Predictions of a model fitted to DFT for real and hypothetical materials:

Calculations on Ag0.31As0.38S0.31 glass with ML-r2SCAN+rVV10 (remark: a learned potential made the glass) yield a mass density of 5.57 g/cm^3.
With ML-r2SCAN+rVV10, we obtain for Nb0.82Ti0.18O2.41 glass (remark: a learned potential made the glass) a mass density of 4.17 g/cm^3.
Calculations on Se0.75As0.25 glass with ML-r2SCAN+rVV10 (remark: a learned potential made the glass) yield a mass density of 4.33 g/cm^3.
With ML-r2SCAN meta-GGA, we obtain for non-crystalline Zr0.67W0.18B0.15 (remark: a learned potential made the glass) a mass density of 8.22 g/cm^3.
Calculations on amorphous N40B40Co20 with ML-r2SCAN meta-GGA (remark: a learned potential made the glass) yield a mass density of 4.16 g/cm^3.
Calculations on amorphous Ti91Hf9 oxide with ML-r2SCAN+rVV10 (remark: a learned potential made the glass) yield a mass density of 4.50 g/cm^3.
Calculations on Zr0.6La0.29Si0.11O1.855 glass with ML-r2SCAN+rVV10 (remark: a learned potential made the glass) yield a mass density of 5.44 g/cm^3.
With ML-r2SCAN+rVV10, we obtain for Si0.62Na0.17Ga0.15Y0.06O1.64 glass (remark: a learned potential made the glass) a mass density of 2.80 g/cm^3.
Calculations on Si0.63B0.21P0.12Ge0.04O1.955 glass with ML-r2SCAN+rVV10 (remark: a learned potential made the glass) yield a mass density of 2.25 g/cm^3.
With ML-r2SCAN+rVV10, we obtain for Si0.5Al0.39B0.11O1.75 glass (remark: a learned potential made the glass) a mass density of 2.41 g/cm^3.
Calculations on Zn0.57Si0.24W0.19O1.62 glass with ML-r2SCAN+rVV10 (remark: a learned potential made the glass) yield a mass density of 5.04 g/cm^3.
With ML-r2SCAN+rVV10, we obtain for In0.72Sn0.28O1.64 glass (remark: a learned potential made the glass) a mass density of 6.81 g/cm^3.
Calculations on Ga0.17Te0.78Se0.05 glass with ML-r2SCAN+rVV10 (remark: a learned potential made the glass) yield a mass density of 5.50 g/cm^3.
Calculations on amorphous Te71Ti15Nb14 oxide with ML-r2SCAN+rVV10 (remark: a learned potential made the glass) yield a mass density of 5.21 g/cm^3.
With ML-r2SCAN+rVV10, we obtain for Y0.64Sc0.3Ta0.06O1.56 glass (remark: a learned potential made the glass) a mass density of 5.06 g/cm^3.
With ML-r2SCAN+rVV10, we obtain for La0.39Na0.3Ti0.17Al0.14O1.285 glass (remark: a learned potential made the glass) a mass density of 4.68 g/cm^3.
Calculations on amorphous Ge3Te81Se16 with ML-r2SCAN+rVV10 (remark: a learned potential made the glass) yield a mass density of 5.53 g/cm^3.
With ML-r2SCAN+rVV10, we obtain for In0.11Ge0.89 glass (remark: a learned potential made the glass) a mass density of 5.59 g/cm^3.
Calculations on Ga0.61Al0.39O1.5 glass with ML-r2SCAN+rVV10 (remark: a learned potential made the glass) yield a mass density of 4.48 g/cm^3.
Calculations on amorphous Al$_{2}$O$_{3}$-SiO$_{2}$-Ta$_{2}$O$_{5}$-HfO$_{2}$ (molar ratio 67.2:19:5.2:8.6) with ML-r2SCAN+rVV10 (remark: a learned potential made the glass) yield a mass density of 3.93 g/cm^3.
Calculations on non-crystalline Fe0.57Co0.26Zr0.1B0.07 with ML-r2SCAN meta-GGA (remark: a learned potential made the glass) yield a mass density of 7.69 g/cm^3.
With ML-r2SCAN+rVV10, we obtain for amorphous Si56Al21Ge13Ca10 oxide (remark: a learned potential made the glass) a mass density of 2.69 g/cm^3.
With ML-r2SCAN+rVV10, we obtain for In0.16Sb0.13Se0.71 glass (remark: a learned potential made the glass) a mass density of 5.11 g/cm^3.
With ML-r2SCAN meta-GGA, we obtain for a-W-B-Hf (25 at.% B and 14 at.% Hf, balance W) (remark: a learned potential made the glass) a mass density of 16.04 g/cm^3.
With ML-r2SCAN+rVV10, we obtain for TaHfLaOxNy glass (Ta:Hf:La = 57:22:21, O:N = 78:22) (remark: a learned potential made the glass) a mass density of 8.29 g/cm^3.
Calculations on non-crystalline Co0.71P0.29 with ML-r2SCAN meta-GGA (remark: a learned potential made the glass) yield a mass density of 7.77 g/cm^3.
With ML-r2SCAN+rVV10, we obtain for amorphous Cr67Al17Sc16 oxynitride with 15% N (remark: a learned potential made the glass) a mass density of 4.21 g/cm^3.
Calculations on HfYOxNy glass (Hf:Y = 96:4, O:N = 50:50) with ML-r2SCAN+rVV10 (remark: a learned potential made the glass) yield a mass density of 9.93 g/cm^3.
With ML-r2SCAN meta-GGA, we obtain for amorphous Fe40Ni32B28 (remark: a learned potential made the glass) a mass density of 7.60 g/cm^3.
With ML-r2SCAN+rVV10, we obtain for amorphous Ti38Si33Hf29 oxide (remark: a learned potential made the glass) a mass density of 4.88 g/cm^3.
With ML-r2SCAN+rVV10, we obtain for amorphous Ta70Zr30 oxide (remark: a learned potential made the glass) a mass density of 7.10 g/cm^3.
With ML-r2SCAN meta-GGA, we obtain for non-crystalline Hf0.51Ni0.23Zr0.04B0.22 (remark: a learned potential made the glass) a mass density of 11.88 g/cm^3.